formula	symmetry	theory	predicted band gap E_g [eV]
CaNSr	C2/m	ML-HSE06	0.0
Ag3Al2GaS6Te3Zn3	P-1	ML-HSE06	2.1
Cl2Cu3H10N2Pd	Pbcm	ML-HSE06	0.8
CoMoO6Sr2	Fm-3m	ML-HSE06	2.5
Ba3H2Si2O6	P3	ML-HSE06	5.9
Bi3O7Si	C2221	ML-HSE06	0.0
BaLi4Sb2	R-3m	ML-HSE06	1.1
NiPtTaO6	P42nm	ML-HSE06	0.1
K6PdPt(HSeO3)2(SeO3)2I4	P1	an ML model of an optimally tuned hybrid with spin-orbit coupling	3.8
Cl6Cs2LiSc	Fm-3m	an ML model of an optimally tuned hybrid with spin-orbit coupling	7.2
S3Tl2	Cc	ML-GW (G0W0 from r²SCAN)	1.7
In8Ga23IrO48	P1	ML-HSE06	1.8
AsCl12Cs4Rb2Sb	P21/c	ML-HSE06	3.5
CdO3Tc	Pm-3m	ML-HSE06	2.1
ZnCO2(OH)2	C2/m	ML-HSE06	6.0
InSb2Se	R3m	ML-HSE06	0.0